ML estimates:

HfSiO4(100) covered by ZnSe(111)A / ML-r²SCAN+rVV10 (remark: this method failed a lab check) / work of separation: 0.65 J/m²
BeSe(110) covered by PbO(100), lattice match 2 / ML-r²SCAN+rVV10 (remark: this method failed a lab check) / work of separation: 0.22 J/m²
LaLuO3(001) covered by MoP(0001) / ML-r²SCAN+rVV10 (remark: this method failed a lab check) / work of separation: 2.26 J/m²
BaF2(111) covered by Bi2OS2(001) / ML-r²SCAN+rVV10 (remark: this method failed a lab check) / work of separation: 0.37 J/m²
R-3m BaGeF6(11-20) on Pnma SnS(100) / ML-r²SCAN+rVV10 (remark: this method failed a lab check) / work of separation: 0.24 J/m²
BaSnO3(110) covered by BaNbO3(100), lattice match 2 / ML-r²SCAN+rVV10 (remark: this method failed a lab check) / work of separation: 2.24 J/m²
ErNiSb(100) covered by Ni3Sn4(100) / ML-r²SCAN+rVV10 (remark: this method failed a lab check) / work of separation: 2.52 J/m²
P-3m1 Ag2F(10-10) on P-3m1 La2O3(01-11) / ML-r²SCAN+rVV10 (remark: this method failed a lab check) / work of separation: 1.30 J/m²
NaBr(110) covered by GaP(110) / ML-r²SCAN+rVV10 (remark: this method failed a lab check) / work of separation: 0.43 J/m²
Ta5N6(0001) covered by TiSb2(112) / ML-r²SCAN+rVV10 (remark: this method failed a lab check) / work of separation: 2.18 J/m²
tetragonal YSi2(001) covered by AgCl(100) / ML-r²SCAN+rVV10 (remark: this method failed a lab check) / work of separation: 1.07 J/m²
Pm-3m NiAl(110) on P63/mmc MoS2(0001) / ML-r²SCAN+rVV10 (remark: this method failed a lab check) / work of separation: 0.63 J/m²
Y6WO12(11-20) covered by SiGe(110) / ML-r²SCAN+rVV10 (remark: this method failed a lab check) / work of separation: 1.07 J/m²
R-3m Ba3Nb2O8(01-12) on Ia-3d Y3Al5O12(110) / ML-r²SCAN+rVV10 (remark: this method failed a lab check) / work of separation: 1.94 J/m²
Ti2AlC(0001) covered by hexagonal NbN(10-10) / ML-r²SCAN+rVV10 (remark: this method failed a lab check) / work of separation: 4.79 J/m²
cubic HfO2(111) covered by TiAl3(112) / ML-r²SCAN+rVV10 (remark: this method failed a lab check) / work of separation: 1.29 J/m²
PtAs2(110) covered by SnS2(0001) / ML-r²SCAN+rVV10 (remark: this method failed a lab check) / work of separation: 0.42 J/m²
CaCl2(110) covered by Sr2Si(001), lattice match 2 / ML-r²SCAN+rVV10 (remark: this method failed a lab check) / work of separation: 0.58 J/m²
GaAs(100) covered by AlO2H(100) / ML-r²SCAN+rVV10 (remark: this method failed a lab check) / work of separation: 0.48 J/m²
SrS(100) covered by ferroelectric orthorhombic ZrO2(100) / ML-r²SCAN+rVV10 (remark: this method failed a lab check) / work of separation: 0.81 J/m²
BaCu2Se2(100) covered by BiSe2(10-1) / ML-r²SCAN+rVV10 (remark: this method failed a lab check) / work of separation: 1.01 J/m²
ZnGeAs2(100) covered by ScSe(100), lattice match 2 / ML-r²SCAN+rVV10 (remark: this method failed a lab check) / work of separation: 0.98 J/m²
BaGeO3(001) covered by TiO(20-1) / ML-r²SCAN+rVV10 (remark: this method failed a lab check) / work of separation: 1.20 J/m²
AlP(110) covered by PdCoO2(01-15) / ML-r²SCAN+rVV10 (remark: this method failed a lab check) / work of separation: 2.10 J/m²
Pm-3m NiAl(110) on Imma SiB3(110) / ML-r²SCAN+rVV10 (remark: this method failed a lab check) / work of separation: 2.58 J/m²
cubic CuI(110) covered by Ac(111) / ML-r²SCAN+rVV10 (remark: this method failed a lab check) / work of separation: 1.47 J/m²
ScNi2(110) covered by Al4CO4(010) / ML-r²SCAN+rVV10 (remark: this method failed a lab check) / work of separation: 2.34 J/m²
B6O(10-11) covered by ZrSi2(010) / ML-r²SCAN+rVV10 (remark: this method failed a lab check) / work of separation: 3.67 J/m²
Bi2Te2S(0001) covered by KPrO2(10-14) / ML-r²SCAN+rVV10 (remark: this method failed a lab check) / work of separation: 0.32 J/m²
As2Te3(001) covered by SnF3(100) / ML-r²SCAN+rVV10 (remark: this method failed a lab check) / work of separation: 0.13 J/m²
KSmS2(0001) covered by Ru7B3(10-10) / ML-r²SCAN+rVV10 (remark: this method failed a lab check) / work of separation: 0.74 J/m²
I4/mmm NbPd3(001) on 4H SiC(0001)A / ML-r²SCAN+rVV10 (remark: this method failed a lab check) / work of separation: 4.71 J/m²